Learned estimates of DFT results for materials that may not exist (not calculations):

1. TiIr3 on GaN(0001): ML-DFT (r2SCAN) interface energy per unit area 1.54 J m-2
2. Yb$_{3}$Si$_{5}$/c-BN(001) contact: ML-DFT (r2SCAN) interface energy per unit area 3.73 J m-2
3. HfSi/Ga$_{2}$AsSb(001) contact: ML-DFT (r2SCAN) interface energy per unit area 0.97 J m-2
4. LaZn5 on AlN(0001): ML-DFT (r2SCAN) interface energy per unit area 1.65 J m-2
5. Hf$_{2}$Pd/AlGaSb$_{2}$(001) contact: ML-DFT (r2SCAN) interface energy per unit area 0.44 J m-2
6. Zr$_{5}$Si$_{3}$/GaN(0001) contact: ML-DFT (r2SCAN) interface energy per unit area 0.42 J m-2
7. ScB$_{2}$/InAs(110) contact: ML-DFT (r2SCAN) interface energy per unit area 1.03 J m-2
8. ZrNi$_{2}$Ga/Si(111) contact: ML-DFT (r2SCAN) interface energy per unit area -0.22 J m-2
9. FeGe/ZnO(10$\bar{1}$0) contact: ML-DFT (r2SCAN) interface energy per unit area 1.61 J m-2
10. HfRu/GaSb(110) contact: ML-DFT (r2SCAN) interface energy per unit area 0.90 J m-2
11. PdGa/ZnO(0001) contact: ML-DFT (r2SCAN) interface energy per unit area 1.28 J m-2
12. WIr3 on AlGaN2(000-1): ML-DFT (r2SCAN) interface energy per unit area 2.29 J m-2
13. RuGa/Si(110) contact, with interfacial Ge: ML-DFT (r2SCAN) interface energy per unit area -0.11 J m-2
14. La5Si3 on ZnTe(001): ML-DFT (r2SCAN) interface energy per unit area -1.34 J m-2
15. VAu$_{2}$/ZnTe(001) contact: ML-DFT (r2SCAN) interface energy per unit area 0.75 J m-2
16. YCu2 on AlGaN2(0001): ML-DFT (r2SCAN) interface energy per unit area 0.23 J m-2
17. Co/diamond(110) contact: ML-DFT (r2SCAN) interface energy per unit area 4.52 J m-2
18. La$_{4}$Rh$_{3}$/Si(111) contact, with interfacial As: ML-DFT (r2SCAN) interface energy per unit area -0.81 J m-2
19. Tm/InAlP$_{2}$(110) contact: ML-DFT (r2SCAN) interface energy per unit area -3.02 J m-2
20. Ba/ZnO(000$\bar{1}$) contact: ML-DFT (r2SCAN) interface energy per unit area -3.43 J m-2
21. RhSn$_{2}$/SiGe(001) contact: ML-DFT (r2SCAN) interface energy per unit area 0.74 J m-2
22. Ta/InGaP$_{2}$(110) contact: ML-DFT (r2SCAN) interface energy per unit area -0.35 J m-2
23. Pt$_{5}$Ga$_{3}$/diamond(001) contact: ML-DFT (r2SCAN) interface energy per unit area 4.01 J m-2
24. VPt$_{2}$/AlGaN$_{2}$(10$\bar{1}$0) contact: ML-DFT (r2SCAN) interface energy per unit area 1.94 J m-2
25. TiB2 on CdTe(001): ML-DFT (r2SCAN) interface energy per unit area 2.22 J m-2
26. ZrNi$_{3}$/N-terminated diamond(110) contact: ML-DFT (r2SCAN) interface energy per unit area 4.86 J m-2
27. Hf3Si2 on ZnS(001): ML-DFT (r2SCAN) interface energy per unit area 0.22 J m-2
28. InBi/Si(001) contact, with interfacial P: ML-DFT (r2SCAN) interface energy per unit area 0.53 J m-2
29. Y/AlN(10$\bar{1}$0) contact: ML-DFT (r2SCAN) interface energy per unit area 0.43 J m-2
30. TaNi$_{2}$Ga/Ga$_{2}$AsSb(110) contact: ML-DFT (r2SCAN) interface energy per unit area 0.80 J m-2
31. LaZn on BeTe(001): ML-DFT (r2SCAN) interface energy per unit area -1.32 J m-2
32. Sc/β-Ga$_{2}$O$_{3}$(001) contact: ML-DFT (r2SCAN) interface energy per unit area -6.56 J m-2